ML estimates.

ML-DFT-HSE06 gives an interstitial H atom in Sc3BiO6 (R-3) (remark: further charges may be stable) a (+1/0) charge transition level above the VBM of 2.46 eV.
ML-DFT-r2SCAN predicts that the (110) surface of ordered In2.5Ga0.5Sn2 (P4/mmm) has a surface energy of 0.34 J m⁻².
ML-DFT-r2SCAN gives ScAl2(PO4)3 (C2) a CBM effective mass of 11.6 m_0.
an ML model of a dielectric-dependent hybrid + SOC predicts that PbSnO3/CaZrO3 on Ba0.5Pb0.5TiO3(001) (remark: this method failed a lab check) has a conduction band offset ΔE_c (positive if lower in the first layer) of 2.17 eV.
ML-DFT-r2SCAN predicts that Sc3RuC4 (C2/m) has an E_f of -0.55 eV per atom.
ML-DFT-r2SCAN gives Sc2Mn2Sn2C (C2/m) a bulk modulus B of 79 GPa.
ML-DFT-HSE06 gives La4Al5Zn4B15O40 (P-1) an E_f of -2.77 eV per atom.
ML-HSE06 + SOC predicts that a GaAs0.125P0.875/Al0.75Ga0.25As0.75Sb0.25 heterostructure on GaAs(001) (remark: this method failed a lab check) has a valence band offset ΔE_v (positive if lower in the second layer) of -0.28 eV.
ML-r2SCAN+rVV10 gives Bi3Te4 (2L) (remark: this method failed a lab check) an energy per unit area required to separate the layers of 0.332 J m⁻².
ML-r2SCAN+rVV10 with HSE06 band edges predicts that ML WSSe (S side down)/Ti2CCl2 (remark: this method failed a lab check) has a barrier height Φ_Bn of 0.72 eV.
ML-r2SCAN+rVV10 with HSE06 band edges predicts that P-31m Ta2N(10-10) on Cmcm InVO4(010) (remark: this method failed a lab check) has a barrier height Φ_Bn of 0.84 eV.
ML-r2SCAN+rVV10 gives melt-quenched amorphous Nb–Ta–Se (36 at.% Nb, 6 at.% Ta and 58 at.% Se) (remark: a learned potential made the glass) a ΔE_form of -0.74 eV per atom.
ML-r2SCAN+rVV10 predicts that SbAs (C2/m) has an E_f of 0.03 eV per atom.
ML-DFT-HSE06 predicts that substitutional Tm on the Pd site in Sm2PdO4 (P2_1/c) (remark: further charges may be stable; 4f levels left out) has a (+1/0) charge transition level above the VBM of 2.07 eV.
ML-r2SCAN with HSE06 band edges gives the InGaP2 (110)/Ta2Co interface (remark: this method failed a lab check) a barrier height Φ_Bn of 0.81 eV.
ML-r2SCAN+rVV10 predicts that P4132 Ta3Al2C(100) on Pnma GeSe(100) (remark: this method failed a lab check) has a work per unit area to separate the interface into two free surfaces of 2.18 J m⁻².